Estimates for ideal, clean interfaces

Pm-3m LuMg(100) on I4/mmm La2O2Te(102) by ML-estimated r2SCAN+rVV10 (remark: this method failed a lab check: work of separation) → work of separation 1.48 J/m2
film of Nb₂Se₃(10-1) (P2₁/m) on Pt₂Si(101) (I4/mmm) by ML-estimated r2SCAN+rVV10 → work of separation 1.01 J/m2
Pnma YScO3(100) on Fm-3m LaN(100) by ML-estimated r2SCAN+rVV10 → work of separation 1.04 J/m2
film of ScNi₂(100) (Fd-3m) on NdSb(100) (Fm-3m) by ML-estimated r2SCAN+rVV10 → work of separation 2.09 J/m2
film of MgPd(110) (Pm-3m) on Bi(0001) (R-3m) by ML-estimated r2SCAN+rVV10 → work of separation 1.01 J/m2
film of BaWO₄(101) (I4₁/a) on WSe₂(0001) (P6₃/mmc) by ML-estimated r2SCAN+rVV10 → work of separation 0.29 J/m2
Fm-3m Rh2P(111) on Cmcm BaCu4S3(010) by ML-estimated r2SCAN+rVV10 (remark: this method failed a lab check: work of separation) → work of separation 1.04 J/m2
film of LaMg₂(100) (Fd-3m) on LaS(100) (Fm-3m) by ML-estimated r2SCAN+rVV10 → work of separation 0.98 J/m2